* K2Sn2Ti2O7 in #147, (0001) face: ML-r²SCAN IP 4.38 eV
* NaSrIn4N4 in #10, (10-2) face: ML-r2SCAN+rVV10 γ_surf 0.94 J m-2
* Ba2LaSnTe5 in Cmc21: ML-r2SCAN+rVV10 shear elastic modulus 15.0 GPa
* SrBiO2Br in #63, terbium replacing strontium (TbSr): ML-r2SCAN with HSE06 band edges (remark: further charges may be stable; 4f levels left out) charge-state transition level (0/+) referenced to the VBM 3.60 eV
* melt-quenched amorphous Ba24Mg17.1P5.1O53.8: ML-r2SCAN+rVV10 (remark: a learned potential made the glass) formation energy E_f -2.97 eV/atom
* orthorhombic SiSe2(010) on top of tetragonal BiOF(001): ML-r2SCAN+rVV10 (remark: this method failed a lab check) interface separation energy 0.25 J m-2
* Cr(110) on KCl(110) (rock salt structure): ML-r2SCAN+rVV10 (remark: this method failed a lab check) work of interfacial separation per unit area 0.59 J m-2
* AgZn2AlS4 in #121, cobalt replacing aluminum (CoAl): ML-HSE06 (remark: further charges may be stable) charge-state transition level (0/+) referenced to the VBM 0.01 eV
* ZnGaBiSe in P3m1: ML-HSE06 predicted bandgap 0.00 eV
* VPr2N in #139: ML-r²SCAN average linear thermal expansivity at T = 300 K 8.1 10⁻⁶/K
* melt-quenched amorphous Mg25.5Si12.8Al4.3O57.4: an ML model of a learned potential density 2.77 g/cc
* amorphous Hf56Nb25Si19 oxide: ML-r2SCAN+rVV10 (remark: a learned potential made the glass) E-modulus 106 GPa
* Fr3Cs2Ra5Si5P5N20 in #36: ML-HSE06 predicted bandgap 3.33 eV
* amorphous Sr49Si37Ta14 oxynitride with 37% N: ML-HSE06 (remark: a learned potential made the glass) predicted band gap including tail states 3.68 eV
* orthorhombic BaTiO3(010) on top of rhombohedral CaSnF6(11-20): ML-r2SCAN+rVV10 (remark: this method failed a lab check) interface separation energy 1.44 J m-2
* ZnFeCdAl in F-43m: ML-r²SCAN bulk elastic modulus 97 GPa
* melt-quenched amorphous Si19.2La15.9Y1.1O63.8: an ML model of a learned potential density 4.37 g/cc
* amorphous Zr51Si27Mg22 oxide: ML-r2SCAN with HSE06's shift (remark: a learned potential made the glass; this method failed a lab check) predicted Tauc-plot optical bandgap 5.44 eV
* amorphous Ge21Sb29As21Se29: ML-r2SCAN+rVV10 (remark: a learned potential made the glass) E-modulus 29.5 GPa
* AgCu2AsTe4 in #121, (110) face: ML-RPBE H adsorption energy (RPBE) 0.20 eV
* LaAlSi2 in P3m1, (0001) surface: ML-r²SCAN work function φ 4.25 eV
* rhombohedral RbDyO2(0001)/cubic CaF2(111) heterostructure: ML-r2SCAN+rVV10 with HSE06 band edges (remark: 4f levels left out) valence band lineup (RbDyO2 measured from CaF2) 6.96 eV
* Tl2MgBr8 in #12: ML-r2SCAN+rVV10 predicted bandgap 1.47 eV
* film of AlW on a-ZrO2: ML-r²SCAN (remark: a learned potential made the glass) unrelaxed work of separation 2.31 J m-2
* Y24Cu7VO48 in #1: ML-r2SCAN+U hole mass 12.8 m0
* SmCoGe in #194: ML-r²SCAN shear elastic modulus 43.1 GPa
* Ti5Sn3 in contact with O-terminated diamond(111): ML-r2SCAN with HSE06 band edges (remark: this method failed a lab check) n-type barrier height 3.20 eV
* CuNbF6 in #163: ML-r²SCAN effective mass of electrons 7.8 m0
* AgMg4Ru5O16 in #1, (010) face: ML-r²SCAN γ_surf 1.19 J m-2
* Cu7O3 in #123, (001) face: ML-PBEsol work function φ 5.48 eV
* Y4SnSbN in #63, (010) face: ML-r2SCAN+rVV10 γ_surf 0.83 J m-2
* SrY2S4 in I-42d: ML-r²SCAN r2SCAN electronic dielectric constant 6.46